GaN(0001)/NbIr interface; ML-r2SCAN with HSE06 band edges (remark: this method failed a lab check); electron barrier: 1.0 eV
ZnTe(001)/Cr3Ge interface; ML-r2SCAN with HSE06 band edges (remark: this method failed a lab check); electron barrier: 1.4 eV